Estimates, from a fitted model

For each compound: ML-estimated volume per atom [Å³]; ML-estimated thermal conductivity [W/(m K)]; ML-estimated Debye temperature Θ_D [K]; ML-estimated bulk modulus K [GPa]; ML-estimated Young's modulus [GPa]
triclinic Ga2NiSe2S2O14 (P-1) 12.22 2.7 402 51 87
Ca3In8P14 23.0 3.2 297 61 78
Cs3Co3P4H2O17 14.08 1.9 337 48.9 68
orthorhombic Co0.3Cu5Pt2.7 (Cmmm) 12.91 70 298 191 174
La4Yb6Si2Se3O16 14.96 2.7 344 122 141
Li6Eu5In9 25.7 14 199 33.4 48.2
Cs2SrGeS4 31.1 0.80 172 23.0 25.3
Rb3Ba2Zn4P5 26.5 1.5 263 36.3 61
BaRuO2 15.95 3.5 327 102 118
Ca0.4Sr1.6MnO6H6 9.70 1.8 399 47.3 67
La3MnTbS7 22.8 1.1 267 70 81
Y5Mg2AgGe5 21.9 9 354 77 132
monoclinic Li2Sc2GeS6 (Cc) 20.0 2.1 351 45.7 66
RbGdMgSe3 29.3 1.2 196 30.2 41.5
CuH2Co2I2BrO2 19.32 1.7 175 22.4 29.4
Ge4.5C1.5H5O8Tb 12.83 1.4 301 31.9 44.7
AgS3I 26.4 0.62 148 16.6 21.3
cubic KRb2LaF6 (Fm-3m) 21.1 1.2 240 30.3 37.9
tetragonal La3EuGe8 (P-4m2) 23.1 9 239 66 79
H3Sr3Zn4N4 13.58 3.3 396 70 124
GdC3SBr9H6 21.8 1.0 145 11.8 13.6
CsAsH8C2F6N2 11.59 0.9 210 12.6 14.3
AgC3H6IP2S 15.15 1.1 183 12.0 15.1
O34P8Rb7Ru7 14.46 3.0 349 52 79
BaSi2Cu2S7 21.4 0.76 277 43.2 54
Mo2Si3As3 16.05 13 506 149 244
Rb8BAu3O4 27.2 0.74 143 23.5 25.4
ErW7B3 13.72 23 392 290 349
Ca2PBr 27.1 2.7 315 38.6 64
HgH19C20O4 10.13 2.7 253 10.5 13.2
RbPF4 18.17 1.1 178 10.5 14.0
Sc5Cd3 22.7 16 296 68 94